Surrogate-model predictions

Q: What does surrogate r²SCAN+rVV10 give for the cubic YH2(110)/cubic Ag(111) interface?
A: The ideal work of separation (W_sep) is 1.66 J/m².

Q: What does surrogate r²SCAN+rVV10 give for Re(0001) on ZrO2-ended BaZrO3(001) (cubic perovskite structure) (remark: this method failed a lab check: a work of adhesion's change between two substrates)?
A: The separation work is 1.42 J/m².